MoOS [P63mc]; ML-r2SCAN+rVV10 and r2SCAN; peak electromechanical coupling k² of the shear thickness mode: 1.4 %
CuIn5Se4S4 [P-42m]; ML-r2SCAN+rVV10 and r2SCAN; peak electromechanical coupling k² of the shear thickness mode: 3.3 %
Na2Li3Br5 [P63mc]; ML-r²SCAN; peak electromechanical coupling k² of the shear thickness mode: 6.8 %
Cu2MgTe4Ti [I-42m]; ML-r²SCAN; peak electromechanical coupling k² of the shear thickness mode: 0.1 %
strontium borophosphate [P3121]; ML-r²SCAN; peak electromechanical coupling k² of the shear thickness mode: 1.3 %
Ge4S3Se [P-4m2]; ML-r²SCAN; peak electromechanical coupling k² of the shear thickness mode: 4.1 %
Ag3TaSe3S [R3m]; ML-r2SCAN+rVV10 and r2SCAN; peak electromechanical coupling k² of the shear thickness mode: 1.2 %
O4S3Y4 [Amm2]; ML-r²SCAN; peak electromechanical coupling k² of the shear thickness mode: 3.7 %
BiAs2Se4 [P1]; ML-r2SCAN+rVV10 and r2SCAN; peak electromechanical coupling k² of the shear thickness mode: 22.4 %
Co4Ni2O12SrV [Cc]; ML-r2SCAN+U+rVV10 and HSE06; peak electromechanical coupling k² of the shear thickness mode: 1.1 %
Hf11TiO24 [Pmm2]; ML-r2SCAN+U and HSE06; peak electromechanical coupling k² of the shear thickness mode: 29.1 %
S3SeW2 [Pm]; ML-r2SCAN+rVV10 and r2SCAN; peak electromechanical coupling k² of the shear thickness mode: 0.6 %
FrMg2GaSe4 [I-42m]; ML-r2SCAN+rVV10 and r2SCAN; peak electromechanical coupling k² of the shear thickness mode: 1.3 %
As4Mg3P2Sr3 [P-62m]; ML-r2SCAN+rVV10 and r2SCAN; peak electromechanical coupling k² of the shear thickness mode: 0.2 %
Mo3S4Se4Te [P3m1]; ML-r2SCAN+rVV10 and r2SCAN; peak electromechanical coupling k² of the shear thickness mode: 0.0 %
BaC4O12Zn3 [R32]; ML-r²SCAN; peak electromechanical coupling k² of the shear thickness mode: 6.5 %
HfO12V7 [P1]; ML-r2SCAN+U and HSE06; peak electromechanical coupling k² of the shear thickness mode: 5.1 %
Na4HfTe4 [I-42m]; ML-r2SCAN+rVV10 and r2SCAN; peak electromechanical coupling k² of the shear thickness mode: 3.1 %
KCdBSe3 [Cc]; ML-r2SCAN+rVV10 and r2SCAN; peak electromechanical coupling k² of the shear thickness mode: 4.3 %
Co2F8O [P1]; ML-r2SCAN+U+rVV10 and HSE06; peak electromechanical coupling k² of the shear thickness mode: 3.1 %
In2AlBr9 [P321]; ML-r²SCAN; peak electromechanical coupling k² of the shear thickness mode: 0.6 %
Ba11O24V [P1]; ML-r2SCAN+U and HSE06; peak electromechanical coupling k² of the shear thickness mode: 1.8 %
GeS4ScTl [P21]; ML-r2SCAN+rVV10 and r2SCAN; peak electromechanical coupling k² of the shear thickness mode: 0.4 %
Zr2Co2InSb [I-42d]; ML-r²SCAN; peak electromechanical coupling k² of the shear thickness mode: 1.0 %